1. Fm-3m NaBr(100) on I41/amd TbPO4(110): ML-r2SCAN+rVV10 (remark: this method failed a lab check) interfacial work of separation 0.42 J/m2
2. V2GaC(0001)/BiGaO3(010): ML-r2SCAN+rVV10 (remark: this method failed a lab check) interfacial work of separation 1.64 J/m2
3. Sr3Ti2O7(001)/HfS3(001): ML-r2SCAN+rVV10 (remark: this method failed a lab check) interfacial work of separation 0.39 J/m2
4. YGa2(0001)/PrN(100): ML-r2SCAN+rVV10 (remark: this method failed a lab check) interfacial work of separation 1.86 J/m2
5. AuSn(0001)/CaF2(110): ML-r2SCAN+rVV10 (remark: this method failed a lab check) interfacial work of separation 0.41 J/m2
6. K2SO4(100)/Bi4O7(010): ML-r2SCAN+rVV10 (remark: this method failed a lab check) interfacial work of separation 0.54 J/m2
7. Nb5Te4(100)/InGaZnO4(11-20): ML-r2SCAN+rVV10 (remark: this method failed a lab check) interfacial work of separation 0.48 J/m2
8. Sr3As4(010)/Ba4As2O(001): ML-r2SCAN+rVV10 (remark: this method failed a lab check) interfacial work of separation 0.70 J/m2
9. t-HfO2(100)/Ta2Si(101): ML-r2SCAN+rVV10 (remark: this method failed a lab check) interfacial work of separation 2.43 J/m2
10. NiSi(011)/BaAu2P4(001): ML-r2SCAN+rVV10 (remark: this method failed a lab check) interfacial work of separation 1.95 J/m2
11. FeSe2(001)/BAs(110): ML-r2SCAN+rVV10 (remark: this method failed a lab check) interfacial work of separation 1.25 J/m2
12. cubic C(110)/trigonal La2O3(0001): ML-r2SCAN+rVV10 (remark: this method failed a lab check) interfacial work of separation 1.52 J/m2
13. SnSe2(0001)/As2Te3(001): ML-r2SCAN+rVV10 (remark: this method failed a lab check) interfacial work of separation 0.23 J/m2
14. AuZn(100)/CeO2(110): ML-r2SCAN+rVV10 (remark: this method failed a lab check) interfacial work of separation 1.76 J/m2
15. Nd(0001)/ZnSb2(100) (Pna21), fit 2: ML-r2SCAN+rVV10 (remark: this method failed a lab check) interfacial work of separation 1.88 J/m2
16. P4/mmm TiAlN2(001) [rock salt (100)] on P63/mmc Tb(10-10), fit 3: ML-r2SCAN+rVV10 (remark: this method failed a lab check) interfacial work of separation 2.00 J/m2